Calculated results with some random noise added

[approximate HSE06] silicon, nearest-neighbour pair of B on the Si sublattice and one C atom in an interstitial position: binding energy evaluated at the valence band's top = 1.78 eV
[approximate HSE06] monoclinic HfO2 in P21/c, substitutional In on the Hf site adjacent to Si occupying one Hf site (remark: some electrons of In_Hf–Si_Hf(-3) may be the host's own; some electrons of Si_Hf(-2) may be the host's own): pair binding energy at total charge -3 = -0.17 eV
[approximate HSE06] 4H-SiC in P63mc, nearest-neighbor pair of interstitial fluorine and substitutional chlorine on the carbon sublattice: pair binding energy (Cl_C(0) + F_i(-1) → Cl_C–F_i(-1)) = 0.92 eV
[approximate HSE06] β-Si3N4 in P63/m, nearest-neighbour configuration of Mg on the Si sublattice and the H_i defect: binding energy associated with Mg_Si(-2) + H_i(+1) → Mg_Si–H_i(-1) = 2.32 eV